## ScCu on AlGaN2(000-1)
ML-r²SCAN with HSE06 band edges results
remark: this method failed a lab check
Schottky barrier to the conduction band: 1.20 eV

## amorphous SiO₂–HfO₂ dielectric stack incorporating a layer of Ga–B–O with cation fractions of 75% Ga and 25% B
ML-DFT (r2SCAN) results
remark: a learned potential made the glass; this method failed a lab check; the HfO2 is largely crystalline
ΔVth: 0.097 V

## Ga₄B₆O₁₅ (No. 146), boron-site vacancy (VB)
ML-r²SCAN with HSE06 band edges results
remark: further charges may be stable
(0/−1) CTL above the VBM: 2.66 eV

## calcium orthogermanate (Ca₂GeO₄) (No. 62)
ML-r²SCAN0 results
ε(0): 7.3

## P42/nmc HfO2(100) on Pm-3m CsAu(110)
ML-r²SCAN+rVV10 with HSE06 band edges results
valence band lineup (film measured from the substrate): -2.68 eV

## titanium aluminum carbide 312 on top of N-terminated diamond(001)
ML-DFT (r2SCAN) results
areal energy density of the interface: -0.56 J/m2

## LuMgZn₂ (No. 225)
ML-DFT (r2SCAN) results
resistivity ρ at 300 K: 8.7 uOhm cm

## interface of gallium phosphide with CdₓMg₁₋ₓS (x = 0.125) (substrate: Ge(110))
ML-HSE06 with spin–orbit coupling results
remark: this method failed a lab check
conduction band lineup (second layer measured from the first layer): 0.20 eV

## Tm₃CrO₆ (No. 36), hydrogen at an interstitial site (Hᵢ)
an ML model of the study of a defect (r²SCAN, against HSE06's band edges) results
remark: further charges may be stable
ΔHf of the defect at EF = E_VBM + Eg/2 in its most favorable growth limit: 1.17 eV

## MgHf₄N₅ (No. 87), (001) slab
ML-RPBE results
hydrogen adsorption energy calculated with the RPBE functional: -0.33 eV

## interface of β-AlₓIn₁₋ₓGaO₃ (x = 0.75) with β-AlGaO₃ (substrate: β-Al₀.₂₅In₀.₂₅Ga₁.₅O₃(001))
an ML model of a dielectric-dependent hybrid with spin–orbit coupling results
remark: this method failed a lab check
valence band lineup (first layer measured from the second layer): 0.07 eV

## amorphous S70Al30 at 2.777 g/cm³
ML-r²SCAN+rVV10 results
remark: a learned potential made the glass
modulus of elasticity: 71 GPa

## Pr₃Co₃AgBi₃ (No. 63)
ML-r²SCAN+rVV10 results
K0: 75 GPa

## C₈H₈Cl₂Li₄Pd (No. 2)
ML-hybrid DFT (HSE06) results
predicted bandgap: 3.56 eV

## a-La₀.₂₃Te₀.₇₇
ML-r²SCAN+rVV10 results
remark: a learned potential made the glass
modulus of elasticity: 27.5 GPa

## a-W₀.₅₅Bi₀.₃₃Si₀.₁₂O₂.₃₈₅
ML-r²SCAN+rVV10 results
remark: a learned potential made the glass
modulus of elasticity: 39.3 GPa

## Li₂Hf₃Sn (No. 164), (202̄1) slab
ML-r²SCAN+rVV10 results
E_vac − EF: 3.54 eV

## C2H3N3O5SZn2 (Pnma)
ML-hybrid DFT (HSE06) results
predicted bandgap: 6.34 eV

## R-3m Bi(0001) on P6/mmm SrPd5(0001)
ML-r²SCAN+rVV10 results
remark: this method failed a lab check
work of interfacial separation: 2.20 J/m2

## SrBiCuS₃ (No. 11)
ML-DFT (r2SCAN) results
electron band mass: 0.48 m_e

## monolayer α-In2Se3 (octahedral In down) on IrTe2
ML-r²SCAN+rVV10 with HSE06 band edges results
remark: this method failed a lab check
Schottky barrier to the conduction band: -0.16 eV

## AgAlO2 (R-3m), F on O's site
ML-r²SCAN with HSE06 band edges results
remark: further charges may be stable
(+1/0) CTL above the VBM: 2.68 eV

## vanadium(110)/1L-h-BN junction
ML-r²SCAN+rVV10 results
unrelaxed work of separation W_sep: 1.57 J/m2

## SrCaO2 (R-3m)
ML-r²SCAN+U results
effective mass (holes): 1.63 m_e